Ba2Cu(AsO4)2 [No. 12], (2 0 -1) slab, from the bulk band edges by ML-DFT-r2SCAN => ionization energy 4.9 eV